Machine-learning estimates, not calculations

With ML-HSE06, we obtain for a H_i interstitial beside a Be_i interstitial in wurtzite GaN a binding energy with pair and constituents neutral of 2.79 eV.